Estimates, from a fitted model

Columns: ML-estimated incompressibility [GPa]; ML-estimated formation enthalpy [eV/atom]; ML-estimated shear modulus [GPa]; ML-estimated elastic modulus [GPa]
Li5 S4 Sc1: 46.8, -1.7, 32.1, 79
As2PbSe6: 28.4, -0.16, 12.8, 32.0
Ni0.92Cu0.08O: 183, -1.2, 83, 216
Zr1.0197P0.0103Se2: 35.6, -1.5, 23.5, 57
Cu1 K1 O8 S2 (P21/c, no. 14): 34.0, -1.6, 19.4, 49.2
Be3Fe2Si6O18: 142, -2.9, 67, 174
Bi1 F2 H1: 29.6, -1.5, 13.6, 35.1
Mg1 S2: 68, -1.2, 38.6, 97
O12 Yb1: 16.2, -0.56, 9.9, 25.8
Ir0.13Co0.87O2: 99, -1.0, 49.5, 126
P7 Ti3: 141, -0.8, 92, 223
Ca12 S17 Tl2 Zr2: 52, -2.1, 32.0, 80
Ti5.108Al0.7052Ge2.165Au0.0218: 127, -0.62, 76, 194
Fe1.84Sr0.16S3: 69, -0.66, 41.5, 104
S7 Tb2 Ti2: 88, -1.9, 41.0, 102
DyFe2.46Al0.54: 100, -0.22, 51, 134
Ce2 Rb2 S5: 39.1, -2.0, 19.8, 52
Cl3 Cs1 Zn1: 13.7, -1.9, 6.9, 17.7
cobalt monohydride: 196, 0.01, 97, 250
Rb4Hf3Se14: 22.7, -1.1, 12.2, 30.4
N1 O1 V1: 119, -1.5, 62, 156
Hg2 O2 Sr1: 51, -1.5, 22.4, 58
PrIr4As12: 144, -0.58, 76, 188
Br10 O7 Ti6: 23.9, -2.2, 16.0, 41.8